1. LaYAu [P4/nmm]: ML-r2SCAN mean imaginary part of the interband dielectric function from 800 to 2500 nm 21.1
2. CaHfCu<sub>2</sub> [P4/mmm]: ML-r2SCAN mean imaginary part of the interband dielectric function from 800 to 2500 nm 28.5
3. La<sub>2</sub>Pd<sub>3</sub>InSi<sub>4</sub> [P-4m2]: ML-r2SCAN mean imaginary part of the interband dielectric function from 800 to 2500 nm 23.0
4. YZrNb<sub>2</sub> [Fm-3m]: ML-r2SCAN mean imaginary part of the interband dielectric function from 800 to 2500 nm 41.9
5. Y4W2AsSe [P2/m]: ML-r2SCAN+rVV10 mean imaginary part of the interband dielectric function from 800 to 2500 nm 17.2
6. PdSb2 [P-1]: ML-r2SCAN+rVV10 mean imaginary part of the interband dielectric function from 800 to 2500 nm 34.5
7. Sr<sub>3</sub>Mg<sub>2</sub>Zn<sub>2</sub>Ga<sub>2</sub>Pd<sub>2</sub> [Imm2]: ML-r2SCAN mean imaginary part of the interband dielectric function from 800 to 2500 nm 34.3
8. NbIr<sub>6</sub>Ga<sub>5</sub> [Immm]: ML-r2SCAN mean imaginary part of the interband dielectric function from 800 to 2500 nm 26.6
9. Hf<sub>3</sub>Mg<sub>5</sub>Al<sub>3</sub>V<sub>2</sub>Ge<sub>2</sub>Ir<sub>5</sub> [P-4m2]: ML-r2SCAN mean imaginary part of the interband dielectric function from 800 to 2500 nm 22.4
10. Ba2PtBN [P4/mmm]: ML-r2SCAN+rVV10 mean imaginary part of the interband dielectric function from 800 to 2500 nm 9.5
11. LaIn<sub>2</sub>Sn<sub>2</sub> [Cmcm]: ML-r2SCAN mean imaginary part of the interband dielectric function from 800 to 2500 nm 68.9
12. Y<sub>3</sub>Pd<sub>2</sub>Au<sub>2</sub> [Cmmm]: ML-r2SCAN mean imaginary part of the interband dielectric function from 800 to 2500 nm 30.9
13. Cr2Ga2Al [P4/mbm]: ML-r2SCAN mean imaginary part of the interband dielectric function from 800 to 2500 nm 23.8
14. TaRuAgZn [F-43m]: ML-r2SCAN mean imaginary part of the interband dielectric function from 800 to 2500 nm 35.0
15. La<sub>2</sub>Rh<sub>2</sub>Ag [P4/mbm]: ML-r2SCAN mean imaginary part of the interband dielectric function from 800 to 2500 nm 34.1
16. VAl<sub>5</sub> [I4<sub>1</sub>]: ML-r2SCAN mean imaginary part of the interband dielectric function from 800 to 2500 nm 42.8
17. Ti<sub>8</sub>VSb<sub>2</sub> [Immm]: ML-r2SCAN mean imaginary part of the interband dielectric function from 800 to 2500 nm 39.8
18. Mg<sub>2</sub>Ru<sub>5</sub>ZnP<sub>2</sub> [P4/mbm]: ML-r2SCAN mean imaginary part of the interband dielectric function from 800 to 2500 nm 30.5
19. La<sub>2</sub>Ir<sub>3</sub>Pd<sub>2</sub>Ag<sub>4</sub> [P2<sub>1</sub>]: ML-r2SCAN mean imaginary part of the interband dielectric function from 800 to 2500 nm 38.4
20. YLaAs<sub>2</sub> [P4/mmm]: ML-r2SCAN mean imaginary part of the interband dielectric function from 800 to 2500 nm 9.5
21. Pd<sub>3</sub>AgB [Imma]: ML-r2SCAN mean imaginary part of the interband dielectric function from 800 to 2500 nm 36.9
22. Ca<sub>2</sub>PdPt<sub>4</sub>Si<sub>3</sub> [P-4m2]: ML-r2SCAN mean imaginary part of the interband dielectric function from 800 to 2500 nm 36.9
23. La2MgGa8 [P4/mmm]: ML-r2SCAN mean imaginary part of the interband dielectric function from 800 to 2500 nm 57.8
24. Hf<sub>3</sub>Sn<sub>2</sub>Te [P6<sub>3</sub>/mmc]: ML-r2SCAN mean imaginary part of the interband dielectric function from 800 to 2500 nm 29.7